These calculated values have been blurred a little, so none is exact.

With exchange and correlation described by approximate HSE06 hybrid DFT, the pair binding energy (neutral pair from neutral constituents, energy released on pairing) for the Zr_Si–Al_Si pair in α-quartz silicon(IV) oxide is about -0.4 eV.
Method: approximate r2SCAN meta-GGA; property: energy required to form a vacancy; structure: vacancy-mediated Sn diffusion on the Mo sublattice in bcc molybdenum; value: about 3.10 eV.
Note on the AlN/GaN(0001) interface: VBO (AlN − GaN) with approximate r2SCAN meta-GGA is -0.4 eV.
The approximate HSE06 hybrid DFT number for the pair binding energy (neutral pair from neutral constituents, energy released on pairing) of N on O's site next to Si on Al's site in θ-Al2O3 (C2/m) is 4.56 eV.
Approximate HSE06 hybrid DFT | the Ga_Zr–F_O pair in monoclinic zirconium(IV) oxide (P21/c, monoclinic) (remark: the host may rearrange around F_O–Ga_Zr(+2); the host may rearrange around Ga_Zr(+1)) | pair binding energy ((F_O-Ga_Zr)[2+] from F_O[1+] + Ga_Zr[1+], energy released on pairing) | about -0.25 eV
We consider an Al0.5Si0.5O1.27N0.32 gate dielectric on MoSe2 monolayer (remark: a learned potential made the glass; this method failed its lab check), for which the approximate r2SCAN with hybrid band edges conduction band offset (Al0.5Si0.5O1.27N0.32 minus MoSe2) is about 1.6 eV.
Going by approximate HSE06 hybrid DFT, the Ec − ε(1+/0) for Ag_Zn in sphalerite (zinc monosulfide) should be 3.5 eV.
Note that the approximate r2SCAN (VASP, unrelaxed, k points: 4) segregation energy with respect to a bulk site for aluminum incorporated in the film on the silicon site surrounded by 2 titanium and 4 silicon atoms (site 1) in sample 6 of silicon contacted with amorphous Ti0.50Si0.50 is about -1.1 eV.
With the approximate HSE06 hybrid DFT functional, the ε(3+/2+) − Ev for the N_O–Lu_Hf pair in m-hafnium(IV) oxide (remark: the host may rearrange around Lu_Hf–N_O(+3); the host may rearrange around Lu_Hf–N_O(+2)) works out to 1.27 eV.
For a BN(0001) [P63/mmc]/Se(10-10) [P3121] heterostructure, approximate r2SCAN+rVV10 with HSE06 band edges gives the VBO (BN − Se) as -1.0 eV.
Question: For the Hf_Al–Ca_Al pair in wurtzite aluminium nitride, what is the ε(1+/0) − Ev in approximate r2SCAN meta-GGA? Answer: about 0.1 eV.
Property: n-SBH; system: Al(111) [Fm-3m] deposited on Cs2SnCl6(111) [Fm-3m] (remark: this method failed a lab check: a barrier's change between two metals on one substrate); approximate r2SCAN+rVV10 with HSE06 band edges value: about 0.39 eV.
